Estimates from a network trained on simulations for materials that may not exist (not calculations).

Calculations on amorphous Mg16Te9Se75 with ML-r2SCAN+rVV10 (remark: a learned potential made the glass) yield a gravimetric density of 4.33 g/cm^3.
Calculations on amorphous Sb18Te65Se17 with ML-r2SCAN+rVV10 (remark: a learned potential made the glass) yield a gravimetric density of 5.68 g/cm^3.
With ML-r2SCAN+rVV10, we obtain for amorphous 88.6SiO2·5.4La2O3·2.7B2O3·3.2ZrO2 (remark: a learned potential made the glass) a gravimetric density of 2.74 g/cm^3.
Calculations on a-Ga4Ge39As13Te44 with ML-r2SCAN+rVV10 (remark: a learned potential made the glass) yield a gravimetric density of 5.35 g/cm^3.
With ML-r2SCAN, we obtain for amorphous B45Ti26Zr29 (remark: a learned potential made the glass) a gravimetric density of 5.33 g/cm^3.
Calculations on amorphous 70.1GeO2·18.3SnO2·10.2ZnO·1.5Bi2O3 with ML-r2SCAN+rVV10 (remark: a learned potential made the glass) yield a gravimetric density of 4.64 g/cm^3.
Calculations on a-Ga14Ge6Sb38Te42 with ML-r2SCAN+rVV10 (remark: a learned potential made the glass) yield a gravimetric density of 5.75 g/cm^3.
With ML-r2SCAN+rVV10, we obtain for amorphous Sb58Se20Te22 (remark: a learned potential made the glass) a gravimetric density of 5.83 g/cm^3.
Calculations on Co84B8P8 metallic glass with ML-r2SCAN (remark: a learned potential made the glass) yield a gravimetric density of 8.38 g/cm^3.
Calculations on a-Ge55As11Se34 with ML-r2SCAN+rVV10 (remark: a learned potential made the glass) yield a gravimetric density of 4.90 g/cm^3.
Calculations on a-Ge11Sb31Te58 with ML-r2SCAN+rVV10 (remark: a learned potential made the glass) yield a gravimetric density of 5.77 g/cm^3.
Calculations on amorphous 43.8TeO2·37.9ZrO2·18.3Al2O3 with ML-r2SCAN+rVV10 (remark: a learned potential made the glass) yield a gravimetric density of 4.85 g/cm^3.
Calculations on amorphous 57.6SiO2·13La2O3·22.6SnO2·6.8WO3 with ML-r2SCAN+rVV10 (remark: a learned potential made the glass) yield a gravimetric density of 4.45 g/cm^3.
Calculations on amorphous 37.6Ga2O3·22.4In2O3·40ZnO with ML-r2SCAN+rVV10 (remark: a learned potential made the glass) yield a gravimetric density of 5.82 g/cm^3.
Calculations on amorphous Ta55Si36P9 oxide with ML-r2SCAN+rVV10 (remark: a learned potential made the glass) yield a gravimetric density of 5.16 g/cm^3.
With ML-r2SCAN+rVV10, we obtain for amorphous Hf60Sc27Y13 oxide (remark: a learned potential made the glass) a gravimetric density of 7.61 g/cm^3.